Properties predicted by machine learning for possibly hypothetical materials.

ML-r2SCAN+rVV10 run on amorphous germanium-antimony-tellurium-sulfur (38 at.% Ge, 4 at.% Sb, 48 at.% Te and 10 at.% S) (remark: a learned potential made the glass) finished: formation energy per atom = 0.02 eV per atom
ML-r2SCAN+U run on K₂BaCoB₆O₁₂ in No. 5, at T = 300 K finished: lattice thermal conductivity without isotope scattering = 1.41 W m⁻¹ K⁻¹
ML-HSE06 + SOC run on InAsP (P fraction 0.875)/AlGaSb (Al fraction 0.5) interface (substrate: InAs(001)) (remark: this method failed a lab check) finished: conduction band offset ΔEc (positive if lower in InAs₀.₁₂₅P₀.₈₇₅) = 0.92 eV
ML-r2SCAN+rVV10 with HSE06 band edges run on MoSi₂(110)/single-layer GaS contact (remark: this method failed a lab check) finished: n-SBH = 0.54 eV
ML-r2SCAN+rVV10 with HSE06 band edges run on LiPd(101̄0) (P6̄m2)/InAs(100) (F4̄3m) stack (remark: this method failed a lab check) finished: n-SBH = -0.19 eV
ML-r2SCAN+rVV10 with HSE06 band edges run on Xe(110) (Fm3̄m)/WSe₂(0001) (P6₃/mmc) stack finished: valence band offset ΔEv (positive if lower in WSe₂) = -2.99 eV
ML-r2SCAN+rVV10 with HSE06 band edges run on Au(111) (Fm3̄m)/MgAl₂O₄(111) (Fd3̄m) stack, coincidence cell 3 (remark: this method failed a lab check) finished: n-SBH = 4.53 eV
ML-r2SCAN+U run on ZrSi₂SnO₈ in No. 148 finished: predicted band gap = 4.45 eV
ML-r2SCAN meta-GGA run on Cr in P63/mmc, dilute Ir solute finished: heat of solution with respect to the pure elemental solute = -0.44 eV
ML-DFT (PBEsol) run on CoPt₆Ga in No. 187 finished: shear modulus = 63 GPa
ML-r2SCAN meta-GGA run on amorphous Si-Y-Sr-O (cation ratio Si:Y:Sr = 49:44:7) (remark: a learned potential made the glass) finished: predicted band gap (tail states included) = 4.60 eV
ML-r2SCAN+rVV10 run on Hg₂(AsH₃)F₄ in No. 166 finished: predicted band gap = 1.60 eV